| crystal | symmetry | system | functional | remark | result |
|---|---|---|---|---|---|
| cubic CaF2 | - | Ga_{Ca} defect | ML-DD-RSH-CAM | further charges may be stable | (+/0) charge transition level above the VBM 8.8 eV |
| monoclinic MgAlO(BO3) | C2/m | - | ML-DFT-r2SCAN | - | enthalpy of formation -3.0 eV/atom |
| Tm6YP3S6 | P-31m | (10-10) surface | ML-r²SCAN+rVV10 | 4f levels left out | ionization energy 4.9 eV |
| tetragonal LaTa2W2O11Cl2 | I4/mmm | - | ML-DFT-HSE06 | - | predicted bandgap energy 0.3 eV |
| Ti5Ge3 on AlGaN2(000-1) | - | - | ML-DFT-r2SCAN | - | areal energy density of the interface 0.5 J m-2 |
| orthorhombic AuSi | Pnma | (201) surface plane | ML-DFT-r2SCAN | - | workfunction 4.8 eV |
| monoclinic KNa2AgB4O8 | C2/c | - | ML-DFT-r2SCAN | without LO-TO splitting | highest Γ-point phonon frequency 1487 cm⁻¹ |
| orthorhombic Cs2Th2Se5 | Cmc21 | (010) surface plane | an ML model of the study of adsorption in HSE06+D4 (starting from r²SCAN+rVV10's structures) | - | energy change on sulfur adsorption using the HSE06 hybrid functional with Grimme's D4 dispersion 0.1 eV |
| orthorhombic La2SeS2 | Pnma | - | ML-DFT-r2SCAN | - | modulus of rigidity 31 GPa |
| YSc16Be7Si25 | P-6m2 | - | ML-DFT-r2SCAN | - | intraband plasma frequency 2.8 eV |
| a-Ga5As29Se66 | - | - | ML-DFT-HSE06 | a learned potential made the glass | predicted gap without tail states 2.1 eV |
| hexagonal InCoO3 | P63/mmc | - | ML-DFT-PBEsol | - | predicted bandgap energy 0.6 eV |
| amorphous Fe47Co13Ta11B29 alloy | - | - | ML-DFT-r2SCAN | a learned potential made the glass | energy of formation 0.0 eV/atom |
| GdNiCl | Cmcm | (111) surface | ML-DFT-r2SCAN | - | workfunction 3.4 eV |
| LaGaO3/PbZr0.25Ge0.75O3 interface, (001) orientation, at the in-plane lattice constant of PbTiO3 | - | - | an ML model of a dielectric-dependent hybrid + SOC | this method failed a lab check | VBO (first layer relative to the second layer) -0.9 eV |
| Ba3Pd2P2 | Immm | - | ML-DFT-r2SCAN | - | intrinsic resistivity at 300 K 86 uOhm cm |
| amorphous Ge32As29In39 | - | - | ML-r²SCAN+rVV10 | a learned potential made the glass | energy of formation -0.1 eV/atom |
| rhombohedral CrTi3Te6 | R-3 | - | ML-DFT-r2SCAN | - | enthalpy of formation -0.8 eV/atom |
| crystalline V3TiN4 gate on a-Al2O3, with 7 O/nm² at the interface | - | - | ML-DFT-r2SCAN | a learned potential made the glass | unrelaxed work of adhesion 3.1 J m-2 |
| TiAl(101) on K-ended KMgF3(001) (cubic perovskite structure) | - | - | ML-r²SCAN+rVV10 with HSE06 band edges | - | Ec − EF at the interface 3.3 eV |
| triclinic Na4Nb3VMo4O24 | P1 | - | ML-DFT-HSE06 | - | predicted bandgap energy 3.6 eV |
| Pb2As2O7 | Imma | O migration by the interstitial mechanism, charge: -2, path: the easiest | ML-HSE06 on a learned potential's paths | - | diffusion barrier 1.0 eV |
| TlAl3Sb4O16 | P-4 | - | ML-HSE06+D3 | - | predicted bandgap energy 3.0 eV |
| CaLaMn4Fe3O12 | P21 | - | ML-DFT-r2SCAN | - | CBM effective mass 2.1 m0 |